# Predictions of a model fitted to DFT for possibly hypothetical materials (not first-principles results)

- CsRbTiSe2S (space group C2/m): ML-r2SCAN+rVV10 shear modulus 7.7 GPa
- NiRh₂Sb₃ (space group P2₁/m): ML-PBEsol+SOC phonon-limited resistivity at 300 K 35.0 μΩ cm
- Ni2SeTe (space group P3m1): ML-HSE06 hybrid DFT predicted band gap 0.00 eV
- amorphous Y52Al48 oxide: ML-r2SCAN with HSE06's shift (remark: a learned potential made the glass; this method failed a lab check) predicted Tauc gap 5.62 eV
- amorphous Ti92Ge8 oxide: ML-r2SCAN meta-GGA (remark: a learned potential made the glass) static dielectric constant 28.4
- Cu₅O₄Rb₃ (space group P1̄), (021) surface: ML-r2SCAN meta-GGA ionization energy 2.74 eV
- a-Be₀.₆Sr₀.₄O on top of 4H-SiC: ML-r2SCAN with hybrid band edges (remark: a learned potential made the glass; this method failed a lab check) electron barrier 0.54 eV
- BeGeSb₂ (space group I4̄2d): ML-r2SCAN+rVV10 electron effective mass 0.29 electron masses
- OSr (space group Fm3̄m), migration of the Sr vacancy, ion charge: 2, path: the easiest: ML-HSE06 on a learned potential's paths migration barrier 1.72 eV
- β-In₀.₂₅Al₀.₇₅GaO₃/β-Al₀.₅In₀.₂₅Ga₁.₂₅O₃ interface (substrate: β-Al₁.₂₅In₀.₅Ga₀.₂₅O₃(2̄01)): an ML model of a dielectric-dependent hybrid+SOC (remark: this method failed a lab check) electron barrier from the first layer into the second -0.23 eV
- monolayer α-In2Se3 (octahedral In down) on PdBi2: ML-r2SCAN+rVV10 unrelaxed work of separation 0.49 J/m²
- amorphous 56TeO₂-44SnO₂ (mol%): ML-r2SCAN+rVV10 (remark: a learned potential made the glass) density 5.82 g/cm³
- BaCaMgTe₃ (space group Cmcm): ML-r2SCAN+rVV10 shear modulus 16.2 GPa
- Ba₄P₂S (space group I4̄2d), at a temperature of 300 K: ML-r2SCAN meta-GGA isotopically pure lattice thermal conductivity 1.16 W/(m K)
- As₂CeIO₈ (space group Cmmm): ML-r2SCAN meta-GGA plasma frequency 1.74 eV
- RbSc4InO4 (space group P2/m), (100) surface: ML-DFT (PBEsol) work function 2.11 eV
- Al₄O₉Pb₃ (space group P3): ML-r2SCAN meta-GGA (remark: without LO-TO splitting) highest zone-center phonon 898 cm⁻¹
- Cd₄MgO₅ (space group Cmc2₁): ML-r2SCAN meta-GGA (remark: without LO-TO splitting) highest zone-center phonon 555 cm⁻¹
- amorphous Ta41Si34La25 oxide: ML-r2SCAN meta-GGA (remark: a learned potential made the glass) predicted gap with tail states 4.00 eV
- B₇H₃₆P₇Si₆ (space group R3): ML-r2SCAN meta-GGA electronic permittivity by r2SCAN 2.56
- CuC₁₀N₂H₆I₄Cl₂ (space group P1̄): ML-r2SCAN+rVV10 hole mass 8.5 m_e
- BaZrSe2S (space group P4/mmm), (001) surface: ML-r2SCAN+rVV10 ionization energy 4.99 eV
- Ag₆MoS₈Sn (space group F4̄3m): ML-HSE06 hybrid DFT electronic permittivity 5.74
- Cl₆CrCsSr (space group P312): ML-r2SCAN+U+rVV10 predicted band gap 3.02 eV